Estimates from a network trained on simulations for possibly hypothetical materials.

ML-r2SCAN+rVV10 run on InSn2Se6 in C2/c, (110) surface finished: work function Φ = 5.5 eV
ML-r2SCAN run on HfIr3 contact on Si(110) finished: interfacial energy = -0.2 J m-2
ML-r2SCAN with hybrid band edges run on Ta0.9Zr0.1O2.45 gate dielectric on GaN (remark: a learned potential made the glass; this method failed a lab check) finished: CBO (Ta0.9Zr0.1O2.45 minus GaN) = 1.3 eV
ML-r2SCAN run on Cs2KRuOF5 in I4mm, (001) surface, from the bulk band edges finished: valence band maximum below the vacuum level = 3.2 eV
ML-r2SCAN+rVV10 with HSE06 band edges run on film of Pb(111) on SnO2(110) finished: n-SBH = -0.5 eV
ML-r2SCAN run on Ga3Ba6Si4Ge3 in I4/mmm finished: estimated bandgap energy = 0.0 eV
ML-r2SCAN+D4 run on silver telluride (AgTe) in P-42_1m, (100) surface plane finished: work function Φ = 5.1 eV
ML-r2SCAN with HSE06 band edges run on magnesium carbonate in R-3c, interstitial Li atom (Li_i), in the growth that favours it most (remark: further charges may be stable) finished: formation energy (EF = Eg/2) = 2.1 eV
ML-HSE06 run on BiSbTe3 in P2/m, Mo replacing Sb (MoSb) (remark: further charges may be stable) finished: ε(0/-) − Ev = 0.4 eV
ML-HSE06 run on titanium disulphide in P-3m1, N replacing S (NS) (remark: further charges may be stable) finished: ε(0/-) − Ev = 0.0 eV
ML-r2SCAN run on ZrGeSiO6 in P312 finished: hole effective mass mh* = 2.5 m_0
an ML model of a dielectric-dependent hybrid with spin–orbit coupling run on BaGeO3–LaScxIn1−xO3 (x = 0.75) heterointerface, (001) orientation, at the in-plane lattice constant of SrTiO3 (remark: this method failed a lab check) finished: band offset CBM(LaSc0.75In0.25O3) − CBM(BaGeO3) = 3.9 eV
ML-HSE06 run on GaNb3As6O24 in R3 finished: estimated bandgap energy = 4.9 eV
ML-r2SCAN run on Sc5CSe4 in I4/m finished: Drude plasma frequency = 3.6 eV
an ML model of the study of adsorption in HSE06 (starting from r2SCAN's structures) run on ZnTeP2(110) in I-42d finished: CO adsorption energy (HSE06) = -0.3 eV
ML-r2SCAN run on strontium copper titanium selenide (Sr2CuTiSe5) in Cmc2_1 finished: heat of formation = -1.5 eV atom⁻¹